Values estimated by a neural network for possibly hypothetical materials (not calculations):

Task: estimate the ML-r2SCAN+U result for a neutral oxygen vacancy defect (VO) in HgNaO2 (space group #12) (O-rich limit).
Answer: formation enthalpy 0.86 eV

Q: What does ML-r2SCAN give for a neutral iridium vacancy defect (VIr) in Ag3Ir2Sr (space group #191) (Ir-rich limit)?
A: The formation enthalpy is 0.24 eV.

Q: What does ML-r2SCAN+rVV10 give for a neutral selenium vacancy defect (VSe) in Ti7Se12 (space group #2) (Se-rich limit)?
A: The formation enthalpy is 2.91 eV.

Q: What does ML-r2SCAN give for a neutral rhodium vacancy defect (VRh) in Rh3Ru6InSc2 (space group #139) (Rh-rich limit)?
A: The formation enthalpy is 1.84 eV.

Q: What does ML-r2SCAN+rVV10 give for a neutral Se vacancy in GaGeSe (space group R-3m) (Se-rich)?
A: The formation enthalpy is 3.36 eV.

Q: What does ML-r2SCAN give for a neutral aluminum vacancy defect (VAl) in Al9Ir2 (space group #14) (Al-rich limit)?
A: The formation enthalpy is 1.57 eV.

Q: What does ML-r2SCAN give for a neutral niobium vacancy defect (VNb) in NiNbZrP (space group #11) (Nb-rich limit)?
A: The formation enthalpy is 3.14 eV.

Task: estimate the ML-r2SCAN result for a neutral tantalum vacancy defect (VTa) in TaZn2N3 (space group #44) (Ta-rich limit).
Answer: formation enthalpy 9.51 eV

Task: estimate the ML-r2SCAN+U result for a neutral oxygen vacancy defect (VO) in Mo2CoSb2O10 (space group #15) (O-rich limit).
Answer: formation enthalpy 3.82 eV

Q: What does ML-r2SCAN give for a neutral vanadium vacancy defect (Va_{V}) in V5SiPt6C4 (space group #8) (V-rich limit)?
A: The formation enthalpy is 3.06 eV.

Q: What does ML-r2SCAN give for a neutral carbon vacancy defect (VC) in TiMnC2 (space group #25) (C-rich limit)?
A: The formation enthalpy is -0.01 eV.

Q: What does ML-r2SCAN give for a neutral gallium vacancy defect (VGa) in GaCuHf (space group #187) (Ga-rich limit)?
A: The formation enthalpy is 2.97 eV.

Task: estimate the ML-r2SCAN result for a neutral oxygen vacancy defect (VO) in Rh2MgO4 (space group #227) (O-rich limit).
Answer: formation enthalpy 3.55 eV

Q: What does ML-r2SCAN give for a neutral sulfur vacancy defect (VS) in Nb3MgS6 (space group #71) (S-rich limit)?
A: The formation enthalpy is 3.24 eV.

Task: estimate the ML-r2SCAN result for a neutral magnesium vacancy defect (VMg) in GaMg2GePS3 (space group #8) (Mg-rich limit).
Answer: formation enthalpy 3.66 eV

Task: estimate the ML-r2SCAN+rVV10 result for a neutral O vacancy in C2H9N5O7 (space group P-1) (O-rich).
Answer: formation enthalpy 0.88 eV

Task: estimate the ML-r2SCAN result for a neutral ruthenium vacancy defect (VRu) in Zr3Ru10Fe (space group #225) (Ru-rich limit).
Answer: formation enthalpy 1.48 eV

Task: estimate the ML-r2SCAN result for a neutral oxygen vacancy defect (VO) in ScCu5O4 (space group #7) (O-rich limit).
Answer: formation enthalpy 3.19 eV

Task: estimate the ML-r2SCAN result for a neutral fluorine vacancy defect (VF) in ScCuSrF7 (space group #15) (F-rich limit).
Answer: formation enthalpy 3.98 eV

Q: What does ML-r2SCAN give for a neutral Tb vacancy in Tb2O3 (space group Ia-3) (Tb-rich)?
A: The formation enthalpy is 14.09 eV.

Task: estimate the ML-r2SCAN+rVV10 result for a neutral scandium vacancy defect (VSc) in In4Sc2Te9 (space group #11) (Sc-rich limit).
Answer: formation enthalpy 4.81 eV

Q: What does ML-HSE06 give for a neutral O vacancy in SnAl4O7 (space group C2/c) (O-rich)?
A: The formation enthalpy is 5.83 eV.

Task: estimate the ML-r2SCANh result for a neutral sulfur vacancy defect (VS) in Zn3MgS4 (space group #121) (S-rich limit).
Answer: formation enthalpy 4.23 eV

Task: estimate the ML-r2SCAN result for a neutral boron vacancy defect (VB) in Mg3B (space group #225) (B-rich limit).
Answer: formation enthalpy 0.65 eV